Surrogate-model predictions

* R-3m Bi4Te3(10-14) on P42/mnm GeO2(100): surrogate r²SCAN+rVV10 work of separation per unit area 0.4 J/m2
* Fm-3m YH2(111) on Fm-3m Ni(110): surrogate r²SCAN+rVV10 work of separation per unit area 2.8 J/m2
* Ta3B2(110) on top of TiGe2(001): surrogate r²SCAN+rVV10 work of separation per unit area 4.29 J/m2
* Imma BaAg2(011) on I4/m Nb5Te4(110): surrogate r²SCAN+rVV10 work of separation per unit area 0.87 J/m2
* MgPd(110) on top of CrB(111): surrogate r²SCAN+rVV10 work of separation per unit area 2.76 J/m2
* Hf(10-11) on top of TiC(100): surrogate r²SCAN+rVV10 work of separation per unit area 3.86 J/m2
* P4/nmm BaZrN2(001) on P4/nmm SmSF(001): surrogate r²SCAN+rVV10 work of separation per unit area 0.65 J/m2
* P63/mmc Hf2S(0001) on Fm-3m SrCl2(111): surrogate r²SCAN+rVV10 (remark: this method failed a lab check: work of separation) work of separation per unit area 0.71 J/m2
* Pm-3n V3Ge(110) on Pm-3m NbRh3(110): surrogate r²SCAN+rVV10 work of separation per unit area 6.17 J/m2
* Nb5Te4(110) on top of YPt2(110): surrogate r²SCAN+rVV10 work of separation per unit area 1.55 J/m2
* interface between Au(111) and Si-terminated FeSi-structured CoSi(111): surrogate r²SCAN+rVV10 (remark: this method has passed no lab check, and failed one on pairs that react) interface separation energy 2.74 J/m2
* Zn(0001) on top of TaRu(101): surrogate r²SCAN+rVV10 work of separation per unit area 2.94 J/m2
* interface between Al(001) and SiO2(101) (α-cristobalite type): surrogate r²SCAN+rVV10 (remark: this method failed a lab check: a work of adhesion's change between two substrates) interface separation energy 0.2 J/m2
* Au(100) on top of KErS2(0001): surrogate r²SCAN+rVV10 (remark: this method failed a lab check: work of separation) work of separation per unit area 0.42 J/m2
* interface between CoAl(110) and Mg-terminated cubic perovskite-structured KMgF3(001): surrogate r²SCAN+rVV10 (remark: this method failed a lab check: a work of adhesion's change between two substrates) interface separation energy 0.5 J/m2
* Pb2O3(10-1) on top of Sc2Te3(001): surrogate r²SCAN+rVV10 work of separation per unit area 1.22 J/m2
* hexagonal Co(10-10) on top of RbTmO2(10-14): surrogate r²SCAN+rVV10 (remark: this method failed a lab check: work of separation) work of separation per unit area 1.07 J/m2
* CuAu3(111) on top of SnSe2(0001): surrogate r²SCAN+rVV10 (remark: this method failed a lab check: work of separation) work of separation per unit area 0.86 J/m2
* CoAl(100) on top of SrHfO3(010): surrogate r²SCAN+rVV10 (remark: this method failed a lab check: work of separation) work of separation per unit area 3.51 J/m2
* bcc W(100) on top of TiSe2(0001): surrogate r²SCAN+rVV10 work of separation per unit area 2.45 J/m2
* Pm(0001) on top of ZrMo2(111): surrogate r²SCAN+rVV10 work of separation per unit area 3.43 J/m2
* Ti5Te4(100) on top of Ni2B(110): surrogate r²SCAN+rVV10 work of separation per unit area 1.66 J/m2
* SiC2N4(110) on top of SrTiO3(110): surrogate r²SCAN+rVV10 work of separation per unit area 1.02 J/m2
* Nb3Sn(110) on top of Ca2GeO4(010): surrogate r²SCAN+rVV10 (remark: this method failed a lab check: work of separation) work of separation per unit area 1.45 J/m2